Estimates, from a fitted model

As a reference point, LaSmP2O8 (I41/amd) has an ML-estimated lattice constant a of 7.43 Angstrom.
As a reference point, CuSc2Se3I (F-43m) has an ML-estimated lattice constant a of 9.84 Angstrom.
As a reference point, CoSe8Ta4 (P63/mmc) has an ML-estimated lattice constant a of 7.14 Angstrom.
As a reference point, Na2OsF6 (P42/mnm) has an ML-estimated lattice constant a of 5.177 Angstrom.
As a reference point, NdMn6Sn4Ni2 (P6/mmm) has an ML-estimated lattice constant a of 3.671 Angstrom.
As a reference point, LiGe2Pb (Fm-3m) has an ML-estimated lattice constant a of 5.641 Angstrom.
As a reference point, Ce2.94Mn0.06InZr0.934O0.025 (Pm-3m) has an ML-estimated lattice constant a of 8.38 Angstrom.
As a reference point, SrSb2F8 (I422) has an ML-estimated lattice constant a of 7.50 Angstrom.
As a reference point, YNi4Co (P6/mmm) has an ML-estimated lattice constant a of 4.585 Angstrom.
As a reference point, YSn3Rh (I4mm) has an ML-estimated lattice constant a of 6.307 Angstrom.
As a reference point, Sc7ZnCl12 (R-3) has an ML-estimated lattice constant a of 17.21 Angstrom.